# Properties predicted by machine learning for materials that may not exist

monoclinic Cd13Ag2GeTe13S3 [P21/c] / ML-r2SCAN+rVV10 / compression modulus 40.0 GPa
cubic Li2TaAl [F-43m] / ML-GGA-PBEsol / E_form 0.11 eV atom⁻¹
monoclinic Be2Ge2As3Sb [P21] / ML-HSE / estimated VBM–CBM gap 0.91 eV
Y5In [P4/mmm] / ML-r²SCAN / E_form -0.19 eV atom⁻¹
amorphous Ta0.7Sc0.3O1.13N0.48 on GaN / ML-r2SCAN with hybrid band edges (remark: a learned potential made the glass; this method failed a lab check) / band offset CBM(Ta0.7Sc0.3O1.13N0.48) − CBM(GaN) 0.66 eV
monoclinic Na4AgAuAs2 [C2/m] / ML-r²SCAN / estimated VBM–CBM gap 0.75 eV
rhombohedral PrNdW2N6 [R3] / ML-GW (G₀W₀@r2SCAN) (remark: 4f levels left out) / estimated VBM–CBM gap 1.80 eV
Ag alloyed with O (T = 550 K) / ML-r²SCAN / free energy of grain boundary segregation -0.37 eV
1L-ZrNCl supported on Ni(111) / ML-r2SCAN+rVV10 / work of separation without relaxation 0.39 J/m^2
hexagonal SrPdP [P63/mmc], (10-12) facet / ML-r2SCAN+rVV10 / workfunction 3.64 eV
triclinic TiGaAgSnPt12 [P-1] / ML-r²SCAN / E_form -0.44 eV atom⁻¹
amorphous Ga26Nb21Se45Sb8 / ML-r²SCAN (remark: a learned potential made the glass) / static dielectric constant ε_0 17.5